* Mg2Cu on 4H-SiC(0001): ML-r2SCAN with HSE06 band edges (remark: this method failed a lab check) electron injection barrier 1.31 eV
* Ge(111) covered by Ir2Si: ML-r2SCAN with HSE06 band edges (remark: this method failed a lab check) electron injection barrier 0.71 eV
* Zr3Au on Cd2SeTe(001): ML-r2SCAN with HSE06 band edges (remark: this method failed a lab check) electron injection barrier -0.10 eV
* F-terminated diamond(111) covered by ZrMo2: ML-r2SCAN with HSE06 band edges (remark: this method failed a lab check) electron injection barrier 0.66 eV
* F-terminated diamond(001) covered by ScCo: ML-r2SCAN with HSE06 band edges (remark: this method failed a lab check) electron injection barrier 0.56 eV
* AlGaN2(0001) covered by TiH2: ML-r2SCAN with HSE06 band edges (remark: this method failed a lab check) electron injection barrier 1.52 eV
* c-BN(001) covered by Zr3Ir: ML-r2SCAN with HSE06 band edges (remark: this method failed a lab check) electron injection barrier 3.50 eV
* ZnO(0001) covered by MgPd: ML-r2SCAN with HSE06 band edges (remark: this method failed a lab check) electron injection barrier -0.30 eV
* Ag3Sb on AlGaN2(000-1): ML-r2SCAN with HSE06 band edges (remark: this method failed a lab check) electron injection barrier 3.08 eV
* InGaP2(001) covered by TiSb: ML-r2SCAN with HSE06 band edges (remark: this method failed a lab check) electron injection barrier 0.72 eV
* β-Ga2O3(-201) covered by LaPd5: ML-r2SCAN with HSE06 band edges (remark: this method failed a lab check) electron injection barrier 0.26 eV
* Ga2AsP(001) covered by MoB: ML-r2SCAN with HSE06 band edges (remark: this method failed a lab check) electron injection barrier 1.12 eV
* EuSi2 on c-BN(001): ML-r2SCAN with HSE06 band edges (remark: this method failed a lab check) electron injection barrier 3.04 eV
* ZnSe(001) covered by PdTe: ML-r2SCAN with HSE06 band edges (remark: this method failed a lab check) electron injection barrier 1.69 eV
* 4H-SiC(000-1) covered by TiOs: ML-r2SCAN with HSE06 band edges (remark: this method failed a lab check) electron injection barrier 1.71 eV
* α-Ga2O3(11-20) covered by CaPb3: ML-r2SCAN with HSE06 band edges (remark: this method failed a lab check) electron injection barrier 0.71 eV
* Si(110) covered by YZn, with Ga segregation: ML-r2SCAN with HSE06 band edges (remark: this method failed a lab check) electron injection barrier 0.42 eV
* ZnO(0001) covered by Nb3Au2: ML-r2SCAN with HSE06 band edges (remark: this method failed a lab check) electron injection barrier -0.69 eV
* Si(001) covered by WB, with W segregation: ML-r2SCAN with HSE06 band edges (remark: this method failed a lab check) electron injection barrier 0.60 eV
* PdSn3 on Ge(110): ML-r2SCAN with HSE06 band edges (remark: this method failed a lab check) electron injection barrier 0.68 eV
* O-terminated diamond(001) covered by AuCu: ML-r2SCAN with HSE06 band edges (remark: this method failed a lab check) electron injection barrier 2.81 eV
* Nb3Au2 on O-terminated diamond(110): ML-r2SCAN with HSE06 band edges (remark: this method failed a lab check) electron injection barrier 3.40 eV
* Si(111) covered by YAg: ML-r2SCAN with HSE06 band edges (remark: this method failed a lab check) electron injection barrier 0.22 eV
* ScIr2 on AlGaN2(10-10): ML-r2SCAN with HSE06 band edges (remark: this method failed a lab check) electron injection barrier 2.24 eV
* O-terminated diamond(110) covered by Al: ML-r2SCAN with HSE06 band edges (remark: this method failed a lab check) electron injection barrier 3.13 eV
* GaN(10-10) covered by TaRu: ML-r2SCAN with HSE06 band edges (remark: this method failed a lab check) electron injection barrier 0.70 eV
* diamond(111) covered by TiAl3: ML-r2SCAN with HSE06 band edges (remark: this method failed a lab check) electron injection barrier 4.20 eV
* ZnO(10-10) covered by TaGe2: ML-r2SCAN with HSE06 band edges (remark: this method failed a lab check) electron injection barrier -0.12 eV
* 6H-SiC(0001) covered by Er3Si5: ML-r2SCAN with HSE06 band edges (remark: this method failed a lab check; 4f levels left out) electron injection barrier 1.00 eV
* Si(110) covered by TiC, with Zn segregation: ML-r2SCAN with HSE06 band edges (remark: this method failed a lab check) electron injection barrier 0.44 eV
* diamond(111) covered by NbB: ML-r2SCAN with HSE06 band edges (remark: this method failed a lab check) electron injection barrier 4.26 eV
* InGaAs2(001) covered by HfGe: ML-r2SCAN with HSE06 band edges (remark: this method failed a lab check) electron injection barrier -0.10 eV